Crystal  Symmetry  Functional  Density of states effective mass of holes [m_0]
Sr4SbPI2  P2/m  ML-r2SCAN+rVV10  1.45